About these data: all values are estimated by a machine-learned model of the named method and are neither calculated nor measured. Some random noise has been added.

ML-predicted r2SCAN predicts the segregation energy (energy change on moving the dopant from inside the semiconductor to its most stable interface site) for an interface between Nb4N5 and Si(001) containing an interstitial Cl atom (remark: an idealized interface) to be -3.7 eV.
Based on ML-predicted r2SCAN, the segregation energy (negative when the best interface site is more stable than a site inside the semiconductor) for one Mo atom in an interstitial position where Sr5Ge3 (relaxed from COD 8101451) meets SiGe(001) (remark: an idealized interface) is estimated at -1.0 eV.
ML-predicted r2SCAN dopant segregation energy (best interface site relative to the semiconductor interior, negative if the interface is preferred) for the Mn interstitial where amorphous La0.6Al0.4O1.5 meets Ge(001) (remark: an idealized interface; a learned potential made the glass): about -2.0 eV.
The bulk-to-interface segregation energy that ML-predicted r2SCAN assigns to P substituting for Si placed at the Y-on-Si(111) interface (remark: an idealized interface) is -2.9 eV.
Within the ML-predicted r2SCAN approximation, the bulk-to-interface transfer energy (dopant energy at the best interface site minus that in the semiconductor) for an interface between Pt and Si(111) containing an interstitial C atom (remark: an idealized interface) takes the value -3.4 eV.
In the ML-predicted r2SCAN description of the Ni2Ga3/Si(110) heterointerface hosting substitutional S (remark: an idealized interface), the segregation energy (final minus initial energy as the dopant leaves the semiconductor interior for the best interface site) is -2.8 eV.
The dopant segregation energy (best interface site relative to the semiconductor interior, negative if the interface is preferred) that ML-predicted r2SCAN assigns to Zn substituting for Ge at the Ge(111) face beneath a layer of YRh5 (remark: an idealized interface) is about -1.1 eV.
According to ML-predicted r2SCAN, the energy of segregation (dopant at the optimal interface site minus dopant in the semiconductor) for the Yb (fcc)/Si(111) heterointerface hosting one Be atom in place of a host Si atom (remark: an idealized interface) equals -1.4 eV.
Estimated segregation energy for a substitutional B atom located at the Ge(111)/Y5Ge3 boundary (remark: an idealized interface) (ML-predicted r2SCAN): -0.9 eV.
As for a single H interstitial at the interface between amorphous HfO2 and Si3Ge(001) (remark: an idealized interface; a learned potential made the glass), the segregation energy (dopant energy at the best interface site minus that inside the semiconductor) with ML-predicted r2SCAN comes out at -1.6 eV.
The value we adopt for the ML-predicted r2SCAN energy of segregation (dopant at the optimal interface site minus dopant in the semiconductor) of the Nb_i defect placed at the Ag-on-Ge(001) interface (remark: an idealized interface) is about -2.4 eV.
The ML-predicted r2SCAN interface segregation energy (lowest-energy interface site minus semiconductor bulk site) for interstitial Mn at the boundary between SiGe(001) and a film of amorphous Dy2O3 (remark: an idealized interface; a learned potential made the glass) is about -4.4 eV.
For one Ti atom in an interstitial position where Mo3Ga meets Si(001) (remark: an idealized interface), we find the ML-predicted r2SCAN best-site segregation energy to be about -3.0 eV.
In the case of interstitial O placed at the amorphous Mg0.8Al0.2O1.1-on-Si(001) interface (remark: an idealized interface; a learned potential made the glass), the minimum segregation energy (interface minus semiconductor interior, at the most favourable site) from ML-predicted r2SCAN is -0.73 eV.
